Wherever a method is named below, the value is a machine-learned estimate of what it would give, not a calculation or measurement. Some random noise has been added.

As for one Cu atom in an interstitial position trapped by a dopant-vacancy complex of composition Se2V in Ge (Fd-3m), the attachment energy (one extra neutral interstitial joining a neutral cluster, positive if bound) with ML-estimated HSE06 comes out at 2.9 eV.
Note on the Ni(001)/BiOCl(001) (matlockite structure) stack with a sheet density of 9.3e14 H atoms per cm² between the layers (remark: not checked against measurements): work of separation (relaxed, with the impurity staying on whichever surface gives the lower energy) with ML-estimated r2SCAN is 0.2 J/m².
Using ML-estimated r2SCAN+rVV10, we find that the interfacial work of separation (both surfaces relaxed, impurity retained by the one that binds it more strongly) for a film of Cd(0001) on B-ended Ta2B(001) (CuAl2 structure) with 3.0 atoms/nm² of C at the interface (remark: this method has passed no lab check, and failed one on pairs that react) is 1.65 J/m2.
ML-estimated HSE06 predicts the defect-defect binding energy for bulk 2H-MoS2 containing an interstitial Sc atom and H on the S sublattice as nearest neighbours (remark: all defects neutral) to be 1.34 eV.
We report the ML-estimated r2SCAN+rVV10 relaxed adhesion energy (work per area to split the interface, minimized over which surface keeps the impurity) for Ag(001) on SnO2(101) (rutile structure) with C impurities at 9.2e14 cm⁻² where the two meet (remark: this method failed a lab check: a work of adhesion's change between two substrates) as about 0.8 J/m2.
What does ML-estimated r2SCAN give for the segregation energy per atom (most stable interface position minus a position inside the semiconductor) of Sn substituting for Si at an interface site in the Ni2Ge/Si(110) stack (remark: an idealized interface)? -0.3 eV.
Note that the ML-estimated HSE06 binding energy (energy released when two neutral defects form a neutral pair) for the nearest-neighbour pair of one N atom in place of a host P atom and Au at a site normally held by Ga in GaP (F-43m) is about 0.1 eV.
Result for the nearest-neighbour pair of the Ca_Ge substitutional defect and the Zr_Ge substitutional defect in germanium, ML-estimated HSE06 level, binding energy (neutral pair relative to its separate neutral parts, positive if bound): 2.0 eV.
If ML-estimated r2SCAN is used for the Ag(111)/fluorite-type NiSi2(111) junction incorporating 1.0e15 B atoms per square centimetre (remark: not checked against measurements), the resulting film-substrate work of separation (including relaxation, with the impurity remaining on the surface where it is more stable) is 1.2 J/m².
The ML-estimated HSE06 binding energy for an extra Pd atom between lattice sites adjacent to substitutional Li on the Si site in Si3N4 (P63/m) (remark: all defects neutral) is about 5.4 eV.
What does ML-estimated HSE06 give for the binding energy (energy released when two neutral defects form a neutral pair) of the Sr_Si substitutional defect and B on the Ge sublattice on neighbouring sites in SiGe, ordered as zinc blende (the real alloy is random)? 1.2 eV.
Within the ML-estimated HSE06 approximation, the cluster binding energy (isolated neutral vacancy and dopants minus the neutral cluster) for a vacancy decorated with one As and two Sb on adjacent substitutional sites in Ge (Fd-3m) takes the value about 4.8 eV.
For a vacant site bordered by three As and one C in substitutional positions in germanium, the total association energy (energy released when the vacancy and all dopants come together, all species neutral) expected from ML-estimated HSE06 is 4.9 eV.
For reference, the ML-estimated r2SCAN interface segregation energy for Mn at an interstitial site at the buried interface of LaZn (relaxed from COD 9008827)-covered Si(001) (remark: an idealized interface) is about -1.9 eV.
Turning to Co(0001) on tetragonal zirconia-type ZrO2(101) with F at 11.0 atoms per nm² where the two meet (remark: this method failed a lab check: a work of adhesion's change between two substrates), the ML-estimated r2SCAN+rVV10 separation energy per unit area (after relaxation, impurity kept on the side that minimizes the energy) amounts to about 1.3 J/m2.
